K4Rb3CdBAs4 in C2/c, at 300 K by ML-r2SCAN+rVV10 => isotopically pure lattice thermal conductivity 0.47 W/(m K)
Ba4Tl2Se2S5 in P4/mbm, at 300 K by ML-r2SCAN+rVV10 => isotopically pure lattice thermal conductivity 0.92 W/(m K)
In$_{6}$Tl$_{4}$Be$_{5}$Te$_{6}$Se$_{4}$S$_{10}$ in Imm2, no. 44, at a temperature of 300 K by ML-r2SCAN+rVV10 => isotopically pure lattice thermal conductivity 1.14 W/(m K)
MoCsF$_{6}$ in Immm, no. 71, at a temperature of 300 K by ML-r2SCAN+U => isotopically pure lattice thermal conductivity 0.59 W/(m K)
GaSrO$_{2}$ in R-3m, no. 166, temperature: 300 by ML-DFT-r2SCAN => mean lattice thermal conductivity with one isotope of each element at 300 K by the Boltzmann equation in r2SCAN 4.9 W/(m K)
Bi$_{2}$Pb$_{2}$O$_{7}$ in Ima2, no. 46, at a temperature of 300 K by ML-r2SCAN+U => isotopically pure lattice thermal conductivity 1.29 W/(m K)
TaWI$_{4}$ in Cmc2$_{1}$, no. 36, temperature: 300 by ML-r2SCAN+rVV10 => mean lattice thermal conductivity with one isotope of each element at 300 K by the Boltzmann equation in r2SCAN 1.10 W/(m K)
TmCrO3 in P321, at 300 K by ML-r2SCAN+U => isotopically pure lattice thermal conductivity 6.3 W/(m K)
AlZn$_{2}$LiTe$_{4}$ in I-42m, no. 121 by ML-r2SCAN+rVV10 => mean lattice thermal conductivity with one isotope of each element at 300 K by the Boltzmann equation in r2SCAN 9.8 W/(m K)
Y$_{2}$S$_{3}$ in Fddd, no. 70 by ML-r2SCAN+rVV10 => mean lattice thermal conductivity with one isotope of each element at 300 K by the Boltzmann equation in r2SCAN 4.8 W/(m K)
GaLiO$_{2}$ in I-42d, no. 122 by ML-DFT-r2SCAN => mean lattice thermal conductivity with one isotope of each element at 300 K by the Boltzmann equation in r2SCAN 26.6 W/(m K)
Hf$_{2}$EuSrO$_{6}$ in Cmmm, no. 65 by ML-DFT-r2SCAN => mean lattice thermal conductivity with one isotope of each element at 300 K by the Boltzmann equation in r2SCAN 5.0 W/(m K)